# Output of a DFT surrogate for materials that may not exist

Calculations on CuZr4Th2Si2S2O (Pm, no. 6) with ML-r2SCAN yield a lowest plasma frequency of 1.6 eV. With ML-r2SCAN, we obtain for Sr7PbAg16Se32 (I-4, no. 82) a cohesive energy of 3.2 eV/atom. With ML-r2SCAN, we obtain for Li2Nd2Ge3 (Cmcm) a unscreened plasma energy of free electrons of 2.0 eV. With ML-r2SCAN, we obtain for Ba5Ca (Cmmm) a plasmonic quality −ε1/ε2 at 633 nm of 1.0. Calculations on Hf2SiSe6 (Ibam, no. 72) with ML-HSE06 yield an estimated band gap with spin-orbit coupling of 1.5 eV. Calculations on Ga2Nd2CaO7 (Cc, no. 9) with ML-r2SCAN yield a largest longitudinal d of 5 pC/N. Calculations on InPtIrCa2 (Imm2, no. 44) with ML-r2SCAN yield a Debye temperature of 239 K. With ML-r2SCAN, we obtain for ScLa3O6 (Ia-3, no. 206) a mean phonon frequency of 276 cm-1. Calculations on Pu2NiRbS4 (P31m, no. 157) with ML-r2SCAN yield a transverse sound speed of 2.0 km/s. Calculations on SnRb2AsH (P21/m, no. 11) with ML-r²SCAN + spin-orbit coupling yield a valence spin splitting coefficient α of 0.000 eV Å. With ML-r2SCAN, we obtain for In2Al3Bi2 (Pbcn) a rms Fermi velocity of 8 ×10⁵ m/s. Calculations on RuFeTiSe6 (P312, no. 149) with ML-r²SCAN+U yield a mean phonon frequency of 158 cm-1. With ML-r²SCAN+rVV10 with HSE06 band edges, we obtain for Sb on Sn's site in MgSnAsP (I212121) (in the growth that favours it most) (remark: further charges may be stable) a formation energy with Fermi level at valence band top (charge -1) of 3.2 eV. Calculations on CuPt2Sb2 (R-3m) with ML-r2SCAN yield a net moment of 0.00 μB per atom. Calculations on Mo4Mn5Ti (P4/mmm, no. 123) with ML-r2SCAN yield an interband ε2 (1 eV) of 45. Calculations on NdIrP (I41md) with ML-r2SCAN yield a mean interband ε2 from 800 to 2500 nm of 24.